# Machine-learning estimates for known or invented materials

According to ML-r2SCAN+rVV10, monolayer α-In2Se3 (octahedral In down) on Sc(0001) has a W_ad (unrelaxed) of 6.59 J m-2.

According to ML-r2SCAN+rVV10, the Rh(111)–single-layer GeSe interface has a W_ad (unrelaxed) of 2.42 J m-2.